Estimates, from a fitted model

# ML-estimated band gap energy [eV]
As2 Ga1 Na1 O7 [P-1, no. 2] = 4.79
silver aluminum gallium telluride AgAl0.82Ga0.18Te2 = 2.00
Nb3Tl5Fe6Te6S6 = 0.62
cesium rubidium tin iodide Cs0.25Rb0.75SnI3 = 1.52
indium gallium antimonide In0.04Ga0.96Sb = 0.66
CeMg2H7Pd = 1.37
bismuth osmium selenide BiOsSe = 0.29
Cs19Cd7H19C4Se19N4 = 2.43
Cl1 Cu6 H8 N2 Tl1 = 2.33
gallium iron oxide Ga0.03Fe0.97O2 = 1.17
H5C6FCl2 = 3.76
copper gallium chromium oxide CuGa0.6Cr0.4O2 = 2.86
KAl2BiO5 = 3.75
Br5 Cs1 Ge2 = 3.06
Tl4Pd3Br10 = 1.64
Cu1 In1 S6 Sb2 = 1.27
Ag1 Ge1 S7 Y3 = 2.56
Cs3Cu2Al5S9.7Se0.3 = 3.23
Rb0.75K0.25YW2O8 = 4.23
sodium terbium selenide NaTbSe2 = 2.96
Ba0.95Pb0.05YCoCuO5 = 1.41
Cu1 Sb1 Se3 Sr1 = 1.43
Al2 As4 Ba3 O16 = 4.88
Ag1 Cs1 Se8 Ta2 = 1.21